Predictions of a model fitted to DFT for possibly hypothetical materials (not first-principles results):

Task: estimate the ML-r2SCAN result for the neutral Cu vacancy (V_Cu) in CuTiO3 (No. 62) (Cu-rich).
Answer: formation energy 2.56 eV

Task: estimate the ML-HSE06 result for Na3HoSn2O7 (No. 176) (remark: 4f levels left out).
Answer: predicted band gap 4.20 eV

Task: estimate the ML-r2SCAN result for the (20-1) surface of BaSr2AcLa2Sc3O12 (No. 12).
Answer: ionization energy 4.85 eV

Task: estimate the ML-r2SCAN+D3 result for Ga9Se78Si13 glass (remark: a learned potential made the glass).
Answer: formation energy -0.23 eV/atom

Q: What does ML-HSE06 give for Cu2GeTe2S (No. 36)?
A: The predicted band gap is 0.54 eV.

Q: What does ML-r2SCAN give for Nd2MgC2 (P4/mbm)?
A: The phonon-limited resistivity at 300 K is 73 μΩ cm.

Q: What does ML-r2SCAN+rVV10 with HSE06 band edges give for Rh(001) on LaScO3(010) (orthorhombic perovskite structure)?
A: The electron barrier is 3.37 eV.

Q: What does ML-r2SCAN give for a Fe3Ir gate electrode on ZrO2 (remark: a learned potential made the glass)?
A: The unrelaxed work of separation is 2.34 J/m².